Properties predicted by machine learning for known or invented materials (not calculations)

| compound | symmetry | system | method | result |
|---|---|---|---|---|
| IrMnRb₂Cl₆ | Fm3̄m | - | ML-r²SCAN+U | hole effective mass m_h* 2.51 m_e |
| KTl₂I₃ | P2₁ | - | ML-r²SCAN+rVV10 | hole effective mass m_h* 1.12 m_e |
| TeOS | P2₁3 | - | ML-r2SCAN meta-GGA | hole effective mass m_h* 1.83 m_e |
| C₇H₄N₂O₂Se | P2₁ | - | ML-r²SCAN+rVV10 | hole effective mass m_h* 4.5 m_e |
| Li2ZnSiTe4 | I-4 | carriers: holes | ML-HSE06 with spin-orbit coupling where it matters, averaged at 300 K, over all directions | avg. m_h* at the HSE06 level 0.55 m_e |
| SnAg₂Cr₂Ra₂GeS₉ | P222₁ | - | ML-r2SCAN meta-GGA | hole effective mass m_h* 2.52 m_e |
| CeOCl2 | P21/m | - | ML-r²SCAN+rVV10 | hole effective mass m_h* 2.35 m_e |
| manganous sulfite (MnSO₃) | P3̄m1 | - | ML-r2SCAN meta-GGA | hole effective mass m_h* 4.8 m_e |
| CaSr₃S₄ | Pmmm | - | ML-r²SCAN+rVV10 | hole effective mass m_h* 0.89 m_e |
| K₄Si₄OBr₁₂ | Pn3̄ | - | ML-r²SCAN+U+rVV10 | hole effective mass m_h* 8.8 m_e |
| CdN₂ | Pa3̄ | - | ML-r²SCAN, without spin-orbit coupling, averaged at 300 K, over all directions | average effective mass of holes 0.62 m_e |
| Gd₉Nd₆Ba₄O₂₁F₁₁ | P1̄ | - | ML-r2SCAN meta-GGA | hole effective mass m_h* 7.2 m_e |